Estimates, from a fitted model

For each compound: ML-estimated energy gap [eV]; ML-estimated formation energy [eV per atom]
In₀.₆₇S₁.₉₅Se₀.₀₅ is 2.27, -0.50
LiPtI3O9 (P-1) is 2.42, -0.60
Na₀.₄K₀.₆AsSe₂ is 1.89, -0.64
RbSb1.2As0.8 is 0.77, -0.40
CsPbCS₃Ba is 2.35, -1.10
GaAs₀.₉₉Ti₀.₀₁ is 1.39, -0.41
Zr₂HfS₆ is 1.73, -1.77
Ba₄C₂Ag₄H₅ is 1.66, -0.29